Estimated by a model fitted to DFT

film of cubic LaH₂(111) on rhombohedral InSe(0001) / ML-predicted r2SCAN+rVV10 (remark: this method failed a lab check: work of separation) / work of separation: 1.61 J/m²
P63/mmc NiAs(10-11) on R-3m Ti8C5(01-15) / ML-predicted r2SCAN+rVV10 / work of separation: 3.52 J/m²
film of cubic NaCl(100) on cubic Rb₂Se(110) / ML-predicted r2SCAN+rVV10 / work of separation: 0.28 J/m²
film of cubic SrHg(111) on hexagonal CuAlO₂(112̄0) / ML-predicted r2SCAN+rVV10 (remark: this method failed a lab check: work of separation) / work of separation: 1.34 J/m²
Fm-3m Rh(111) on P6/mmm ZrB2(11-20) / ML-predicted r2SCAN+rVV10 / work of separation: 5.21 J/m²
film of cubic TbHg(100) on tetragonal Cr₅B₃(001) / ML-predicted r2SCAN+rVV10 / work of separation: 4.01 J/m²
film of hexagonal ZrB₂(101̄1) on orthorhombic RuGa₂(001) / ML-predicted r2SCAN+rVV10 (remark: this method failed a lab check: work of separation) / work of separation: 3.1 J/m²
film of cubic Ir(110) on cubic Ge(100) / ML-predicted r2SCAN+rVV10 (remark: this method failed a lab check: work of separation) / work of separation: 4.21 J/m²
film of cubic NiAl(110) on fcc Au(111) / ML-predicted r2SCAN+rVV10 / work of separation: 2.82 J/m²
Fd-3m Ti2C(110) on Pm-3m Ni3Ge(110) / ML-predicted r2SCAN+rVV10 / work of separation: 5.22 J/m²
R-3 BaSnF6(01-12) on Fm-3m NaF(100) / ML-predicted r2SCAN+rVV10 / work of separation: 0.33 J/m²
film of trigonal HfTe₂(0001) on tetragonal Y₂BiO₂(101) / ML-predicted r2SCAN+rVV10 / work of separation: 0.78 J/m²
film of cubic RuSi(110) on M'-GdTaO₄(111̄) / ML-predicted r2SCAN+rVV10 / work of separation: 0.77 J/m²
Li(110) on Nb2O5(100) (B-type pentoxide structure) / ML-predicted r2SCAN+rVV10 (remark: this method failed a lab check: a work of adhesion's change between two substrates) / work of separation: 2.26 J/m²
interface between Al(111) and HfO₂(1̄11) (baddeleyite structure) / ML-predicted r2SCAN+rVV10 (remark: this method failed a lab check: a work of adhesion's change between two substrates) / work of separation: 0.97 J/m²
Pnma Ni3B(010) on P-6m2 MoP(0001) / ML-predicted r2SCAN+rVV10 / work of separation: 5.09 J/m²
P4/mmm FeNi(100) on Pm-3n Mo3Si(111) / ML-predicted r2SCAN+rVV10 / work of separation: 5.1 J/m²
film of monoclinic BiSe₂(101̄) on hexagonal PrBr₃(101̄0) / ML-predicted r2SCAN+rVV10 / work of separation: 0.29 J/m²
film of tetragonal MnIr(101) on cubic PbTiO₃(100) / ML-predicted r2SCAN+rVV10 (remark: this method failed a lab check: work of separation) / work of separation: 1.92 J/m²
film of tetragonal NbP(001) on orthorhombic FeSe₂(010) / ML-predicted r2SCAN+rVV10 (remark: this method failed a lab check: work of separation) / work of separation: 2.61 J/m²
Cmcm Hf3AlN(010) on Pm-3m FeRh(100) / ML-predicted r2SCAN+rVV10 / work of separation: 4.18 J/m²
film of fcc Rh(111) on tetragonal Ca₄As₂O(001) / ML-predicted r2SCAN+rVV10 (remark: this method failed a lab check: work of separation) / work of separation: 1.96 J/m²
interface between Y(0001) and Ti-ended Ti₂AlC(0001) (211 MAX structure) / ML-predicted r2SCAN+rVV10 (remark: this method has passed no lab check, and failed one on pairs that react) / work of separation: 3.05 J/m²
film of tetragonal GeO₂(110) on orthorhombic BaZnF₄(010) / ML-predicted r2SCAN+rVV10 / work of separation: 0.67 J/m²
Pm-3m YMg(110) on Pnma YCuS2(100) / ML-predicted r2SCAN+rVV10 (remark: this method failed a lab check: work of separation) / work of separation: 1.29 J/m²
film of cubic ZrRu(111) on orthorhombic MoO₃(100) / ML-predicted r2SCAN+rVV10 (remark: this method failed a lab check: work of separation) / work of separation: 4.02 J/m²
film of hexagonal InGaO₃(0001) on cubic Rb₂Te(111) / ML-predicted r2SCAN+rVV10 / work of separation: 0.51 J/m²
interface between Ni(111) and BN(110) (zinc blende structure) / ML-predicted r2SCAN+rVV10 (remark: this method failed its lab check) / work of separation: 2.12 J/m²
film of B2 YAg(110) on antifluorite Na₂Te(110) / ML-predicted r2SCAN+rVV10 (remark: this method failed a lab check: work of separation) / work of separation: 1.08 J/m²
film of cubic SrPd₂(110) on antifluorite K₂Te(110) / ML-predicted r2SCAN+rVV10 (remark: this method failed a lab check: work of separation) / work of separation: 0.9 J/m²
P-3m1 Ho2O2Se(01-11) on I-42m Cu2ZnGeS4(001) / ML-predicted r2SCAN+rVV10 / work of separation: 0.63 J/m²
P63mc ZnO(0001)B on P-3m1 Ag2BaS2(0001) / ML-predicted r2SCAN+rVV10 / work of separation: 1.18 J/m²